Properties predicted by machine learning for real and hypothetical materials (not calculations)

formula & symmetry & method & result \\
\hline
C$_{8}$H$_{6}$CaO$_{5}$ & P2$_{1}$/c, No. 14 & ML-r²SCAN & r2SCAN high-frequency relative permittivity 2.84 \\
Ga2SiGeO7 & P21/c & ML-HSE & high-frequency dielectric constant 3.23 \\